Learned estimates of DFT results for possibly hypothetical materials (not simulated directly):

cubic BaSrZnWO6 (F-43m), (110) surface by ML-r2SCAN+rVV10 => VBM depth below vacuum 5.97 eV
Cd2AlAsS2 (Cmc21), (010) surface by ML-r2SCAN+rVV10 => VBM depth below vacuum 5.73 eV